Approximate values from a learned model for known or invented materials.

triclinic Mn2V9Ir3Au2 (space group No. 1) | ML-DFT-r2SCAN | K_0 177 GPa